Estimated by a model fitted to DFT

According to ML-predicted HSE06, Ba on the Zn sublattice as a nearest neighbour of Si on the Ga sublattice in crystalline InGaZnO4, with Ga and Zn ordered in rows has a binding energy (positive if they attract) (Ba_Zn(0) + Si_Ga(+1) → Ba_Zn–Si_Ga(+1)) of 0.26 eV.